Surrogate-model predictions

* CrB(111) [Cmcm]/BaTiO₃(100) [P4mm]: surrogate r²SCAN+rVV10 (remark: this method failed a lab check: work of separation) W_sep 1.72 J/m2
* Y₂Ti₂O₇(100) [Fd3̄m]/RbI(100) [Fm3̄m]: surrogate r²SCAN+rVV10 W_sep 0.6 J/m2
* I4/mcm Ta2Si(112) on P-6m2 MoC(11-20): surrogate r²SCAN+rVV10 W_sep 5.52 J/m2
* YZn(100) [Pm3̄m]/Ta₂Ni(101) [I4/mcm]: surrogate r²SCAN+rVV10 W_sep 3.79 J/m2
* Y₅Ge₃(0001) [P6₃/mcm]/ThS₂(001) [Pnma]: surrogate r²SCAN+rVV10 (remark: this method failed a lab check: work of separation) W_sep 1.98 J/m2
* RuB₂(110) [Pmmn]/CoPt(001) [P4/mmm]: surrogate r²SCAN+rVV10 W_sep 4.59 J/m2
* GeTe(100) [Fm3̄m]/InN(112̄0) [P6₃mc]: surrogate r²SCAN+rVV10 W_sep 1.81 J/m2
* ThTe(110) [Pm3̄m]/IrO₂(100) [P4₂/mnm]: surrogate r²SCAN+rVV10 W_sep 4.37 J/m2